a-Al₂O₃/VHf interface / ML-r2SCAN (remark: a learned potential made the glass) / ideal work of separation with unrelaxed surfaces: 3.8 J m-2